- HfO5Te [P2_1/c], Hf and Te on each other's sites, charge: 0: ML-r²SCAN energy to exchange two nearby atoms 1.77 eV
- RbK3As2O5 [Cm], Rb and K on each other's sites, charge: 0: ML-r²SCAN energy to exchange two nearby atoms 0.08 eV
- Co2Pt3 [Cmcm], Co and Pt on each other's sites, charge: 0: ML-r²SCAN energy to exchange two nearby atoms 0.34 eV
- C2Cd3O6 [R-3c], C and Cd on each other's sites, charge: 0: ML-r²SCAN energy to exchange two nearby atoms 4.54 eV
- CdN2Ti3 [R-3m], Ti and Cd on each other's sites, charge: 0: ML-r²SCAN energy to exchange two nearby atoms 3.03 eV
- Au2GeIr5Mg2 [P4/mbm], Ge and Mg on each other's sites, charge: 0: ML-r²SCAN energy to exchange two nearby atoms 1.31 eV
- C2CoTm [Amm2], Co and Tm on each other's sites, charge: 0: ML-r²SCAN energy to exchange two nearby atoms 7.15 eV
- AlGe2Sc2 [P4/mbm], Al and Ge on each other's sites, charge: 0: ML-r²SCAN energy to exchange two nearby atoms 1.10 eV
- zinc metasilicate (ZnSiO3) [C2/c], Si and Zn on each other's sites, charge: 0: ML-r²SCAN energy to exchange two nearby atoms 2.26 eV
- zinc orthotellurate (Zn3TeO6) [R-3], Zn and Te on each other's sites, charge: 0: ML-r²SCAN energy to exchange two nearby atoms 4.39 eV
- Y2CrNi3 [P63/mmc], Cr and Ni on each other's sites, charge: 0: ML-r²SCAN energy to exchange two nearby atoms 0.55 eV
- ZnTiO3 [R-3], Ti and Zn on each other's sites, charge: 0: ML-r²SCAN energy to exchange two nearby atoms 0.97 eV